According to ML-r²SCAN+U, orthorhombic RaGa$_2$CoO$_5$ (radium gallium cobalt oxide) [Immm, No. 71] has a hole mass of 7 m_e.